Properties predicted by machine learning:

Task: estimate the ML-DFT-r2SCAN result for Mn₃Ti₃Se₄S₄ (P4̄3m).
Answer: E(lowest non-FM order) − E(FM) -57 meV per magnetic atom